ML-r2SCAN, quasi-harmonic to first order predicts that V₃ZnRu₂ [P4/mmm] has a r2SCAN-calculated average linear thermal expansivity at T = 300 K of 8.3 ppm/°C.

ML-RPBE gives Ba₇Sr₁₂Ca₇MgAg₉(0 1 1) surface [Amm2] an energy of chlorine adsorption with the revised Perdew–Burke–Ernzerhof (RPBE) functional of -2.88 eV.

ML-r2SCAN+rVV10 predicts that Zn₄Te₃Se [P4̄3m] has a direction-averaged coefficient of linear thermal expansion (CLTE) at 300 K of 8.1 ppm/°C.

ML-r²SCAN gives Li₂Ti₃MnN₆ [Cmc2₁] a bulk modulus B_0 of 175 GPa.

ML-r²SCAN gives MnGa₄Ir [P6₃/mmc] a bulk modulus B_0 of 112 GPa.

ML-r²SCAN gives NaY₃Mg₆Cu₁₁ [P6₃/mmc] a plasma energy of 3.81 eV.

ML-r²SCAN predicts that WCr₂Si₆ [C222] (remark: without LO-TO splitting) has an ω_max(Γ) of 484 cm⁻¹.

ML-DD-RSH-CAM predicts that Nb_Si in Cu₂SiO₄ [Pnma] (remark: further charges may be stable) has a charge-state transition level (+/0) referenced to the VBM of 3.85 eV.

ML-r2SCAN+rVV10 gives amorphous Hf47Si24Al16Mg13 oxide (remark: a learned potential made the glass) an E_form of -3.38 eV atom⁻¹.

ML-r2SCAN with hybrid band edges gives the Si–Nb₀.₆Zr₀.₄O₂.₃ interface (remark: a learned potential made the glass; this method failed a lab check) an electron tunneling barrier of 0.36 eV.

ML-r²SCAN gives a neutral O vacancy in BaTi4(AsO4)6 [R-3] (O-rich) an E_form of 2.22 eV.

ML-PBEsol+U gives AcCoTcO₆ [P312] (remark: without LO-TO splitting) an ω_max(Γ) of 739 cm⁻¹.

ML-r2SCAN+rVV10 predicts that Cs₂Zn₃Sb₃ [C2] has a shear modulus of 14.4 GPa.

ML-r2SCAN+rVV10 predicts that amorphous Al64In18Si18 oxide (remark: a learned potential made the glass) has an E_form of -2.88 eV atom⁻¹.

ML-r²SCAN gives Mg₉AlZn₃Sb₁₃ [P31m] a formation energy from the elements of -0.27 eV atom⁻¹.

ML-r2SCAN+D3 predicts that amorphous germanium-antimony-selenium (43 at.% Ge, 20 at.% Sb and 37 at.% Se) (remark: a learned potential made the glass) has an E_form of -0.04 eV atom⁻¹.

ML-r²SCAN gives Ba₂LaBiO₆ [R3̄] a static dielectric constant ε_0 of 25.7.

ML-r2SCAN+rVV10 predicts that I41/amd Sn(100) on Cmce LaOS(110), fit 2 (remark: this method failed a lab check) has an interfacial work of separation of 0.68 J/m2.

ML-HSE gives Sn2Te2OsSe4 [Pc] a predicted band gap of 0.14 eV.

ML-r²SCAN predicts that Li₃InV₂O₈ [C2/m] has a predicted band gap of 3.59 eV.

ML-r2SCAN+rVV10 gives amorphous Fe78Sr22 oxide (remark: a learned potential made the glass) a mass density (ρ) of 4.90 g/cm³.

ML-r²SCAN predicts that amorphous Hf₃₂.₈Lu₅.₁La₁.₆O₃₀.₃N₃₀.₃ (remark: a learned potential made the glass) has a static dielectric constant of 24.1.

an ML model of a dielectric-dependent hybrid with spin–orbit coupling gives the β-AlGaO₃/β-In₀.₂₅Ga₁.₇₅O₃ heterojunction grown on β-Al₂O₃(001) (remark: this method failed a lab check) a VBO (β-AlGaO₃ − β-In₀.₂₅Ga₁.₇₅O₃) of -0.21 eV.

ML-r²SCAN predicts that Li-doped Al at 900 K has a free energy of solute segregation to grain boundaries of -0.20 eV.

ML-r²SCAN predicts that ThV4O12 [Pbcn] has an isotropic average of the lattice thermal conductivity tensor at 300 K without isotopic disorder (phonon Boltzmann equation, r2SCAN meta-GGA) of 1.19 W/(m·K).

an ML model of a dielectric-dependent hybrid with spin–orbit coupling predicts that the SrZrO₃/Ba₀.₅Ca₀.₅Hf₀.₂₅Sn₀.₇₅O₃ heterojunction grown on PbSnO₃(001) (remark: this method failed a lab check) has a VBO (SrZrO₃ − Ba₀.₅Ca₀.₅Hf₀.₂₅Sn₀.₇₅O₃) of 0.14 eV.

ML-r2SCAN+U and HSE06 predicts that Cs₂BrF [P4/nmm] has a static dielectric constant ε_0 of 6.52.

ML-HSE predicts that amorphous germanium-silicon-sulfur (15 at.% Ge, 3 at.% Si and 82 at.% S) (remark: a learned potential made the glass) has a predicted band gap excluding tail states of 3.22 eV.

ML-r2SCAN with HSE06's shift predicts that amorphous B69Mg31 oxide (remark: a learned potential made the glass; this method failed a lab check) has a predicted Tauc-plot optical bandgap of 6.95 eV.

ML-r2SCAN with HSE06's shift gives amorphous sodium-arsenic-tellurium-selenium (50 at.% Na, 16 at.% As, 13 at.% Te and 21 at.% Se) (remark: a learned potential made the glass; this method failed a lab check) a predicted Tauc-plot optical bandgap of 1.71 eV.

ML-HSE predicts that DyBiO₄H₂ [R3̄m] (remark: 4f levels left out) has a predicted band gap of 3.43 eV.

ML-r2SCAN+rVV10, quasi-harmonic to first order gives Tl₂Ag₂ZrS₄ [C2/m] a r2SCAN-calculated average linear thermal expansivity at T = 300 K of 20.0 ppm/°C.